These calculated values have been blurred a little, so none is exact

According to approximate HSE06, S on O's site next to Sr on Hf's site in monoclinic HfO2 (P21/c) (remark: S_O–Sr_Hf(+4) may not be converged; the host may rearrange around Sr_Hf(0)) has a binding energy (attraction positive) for S_O(+4) + Sr_Hf(0) → S_O–Sr_Hf(+4) of 4.04 eV.
At the approximate HSE06 level, one Be atom in an interstitial position as a nearest neighbour of a single Li atom replacing Ga in wurtzite GaN (P63mc) (remark: Li_Ga–Be_i can rearrange into a lower defect) shows a binding energy of the +1 complex of 3.05 eV.
According to approximate HSE06, a nearest-neighbor pair of a Zr_Al substitution and a Si_Al substitution in α-Al2O3 (remark: some electrons of Si_Al–Zr_Al(-4) may be the host's own; some electrons of Si_Al(-3) may be the host's own) has a binding energy for E_F pinned at the conduction band's bottom of 1.97 eV.
According to approximate HSE06, a single Cl atom replacing C immediately neighbouring the F interstitial in 4H-SiC has a binding energy for Cl_C(0) + F_i(-1) → Cl_C–F_i(-1) of 0.67 eV.
According to approximate HSE06, one Al atom in place of a host Hf atom as a nearest neighbour of the Ti-on-Hf substitution in Hf0.5Zr0.5O2 in hafnia's polar orthorhombic form, with Hf and Zr in alternate (001) planes (remark: Al_Hf–Ti_Hf can rearrange into a lower defect) has an energy released by the reaction Al_Hf(-1) + Ti_Hf(-1) → Al_Hf–Ti_Hf(-2) of -0.11 eV.